Estimates from a network trained on simulations for materials that may not exist.

Tl<sub>5</sub>ZnCr<sub>3</sub>Cu<sub>3</sub>Pt (P-3m1) / ML-DFT-r2SCAN / sound velocity v<sub>T</sub> (shear mode): 1.41 km/s
Ac3La3Te3As2O (Cmmm) / ML-r2SCAN+rVV10 / sound velocity v<sub>T</sub> (shear mode): 2.11 km/s
Ni2TiGa (Fm-3m) / ML-DFT-r2SCAN / sound velocity v<sub>T</sub> (shear mode): 2.64 km/s
Ti<sub>5</sub>Zn<sub>10</sub>InNi<sub>4</sub>Pt<sub>4</sub> (C2) / ML-DFT-r2SCAN / sound velocity v<sub>T</sub> (shear mode): 2.42 km/s
Zn<sub>6</sub>Ni<sub>9</sub>Sb<sub>12</sub>As<sub>2</sub>Ru (Pmm2) / ML-DFT-r2SCAN / sound velocity v<sub>T</sub> (shear mode): 2.48 km/s
Sr2ZrSc2NiSb2 (I4/mmm) / ML-DFT-r2SCAN / sound velocity v<sub>T</sub> (shear mode): 2.54 km/s
Ba<sub>6</sub>Sr<sub>8</sub>In<sub>5</sub>Ga<sub>6</sub>Pd<sub>4</sub> (P2<sub>1</sub>/m) / ML-DFT-r2SCAN / sound velocity v<sub>T</sub> (shear mode): 1.72 km/s
B2GeP (Cmcm) / ML-DFT-r2SCAN / sound velocity v<sub>T</sub> (shear mode): 5.27 km/s
Zr<sub>7</sub>Co<sub>2</sub>Au<sub>2</sub> (Imm2) / ML-DFT-r2SCAN / sound velocity v<sub>T</sub> (shear mode): 2.03 km/s
Y3Sc2Zn3 (Immm) / ML-DFT-r2SCAN / sound velocity v<sub>T</sub> (shear mode): 2.75 km/s
YGaSe<sub>2</sub> (Pmc2<sub>1</sub>) / ML-r2SCAN+rVV10 / sound velocity v<sub>T</sub> (shear mode): 2.64 km/s
Mg<sub>3</sub>Mn<sub>4</sub>PbO<sub>12</sub> (Immm) / ML-r2SCAN+U / sound velocity v<sub>T</sub> (shear mode): 3.87 km/s
KWO2(NO3)3 (C2/c) / ML-DFT-r2SCAN / sound velocity v<sub>T</sub> (shear mode): 1.32 km/s
Co<sub>4</sub>Tc<sub>2</sub>CN<sub>2</sub> (P2/c) / ML-DFT-r2SCAN / sound velocity v<sub>T</sub> (shear mode): 3.71 km/s
Ge<sub>4</sub>TeSe<sub>4</sub> (I4/m) / ML-r2SCAN+rVV10 / sound velocity v<sub>T</sub> (shear mode): 1.78 km/s
Th<sub>2</sub>Ru<sub>3</sub>Ge (R-3m) / ML-DFT-r2SCAN / sound velocity v<sub>T</sub> (shear mode): 1.81 km/s
Sr<sub>6</sub>FeZn<sub>5</sub> (Immm) / ML-DFT-r2SCAN / sound velocity v<sub>T</sub> (shear mode): 2.00 km/s
CuGa<sub>3</sub>O<sub>6</sub> (C2/m) / ML-r2SCAN+U / sound velocity v<sub>T</sub> (shear mode): 3.45 km/s
Ca<sub>7</sub>Al<sub>4</sub>Sb<sub>9</sub> (Pmmn) / ML-r2SCAN+rVV10 / sound velocity v<sub>T</sub> (shear mode): 2.46 km/s
La2AuN (Cmcm) / ML-DFT-r2SCAN / sound velocity v<sub>T</sub> (shear mode): 1.76 km/s
Ca<sub>5</sub>NbP<sub>4</sub>F<sub>2</sub> (Amm2) / ML-DFT-r2SCAN / sound velocity v<sub>T</sub> (shear mode): 3.07 km/s
NiSrTe4 (P2/m) / ML-r2SCAN+rVV10 / sound velocity v<sub>T</sub> (shear mode): 1.50 km/s
C12H14O16Zn3 (P-1) / ML-r2SCAN+rVV10 / sound velocity v<sub>T</sub> (shear mode): 2.32 km/s
Ca<sub>3</sub>ZrRh (C2/m) / ML-DFT-r2SCAN / sound velocity v<sub>T</sub> (shear mode): 2.24 km/s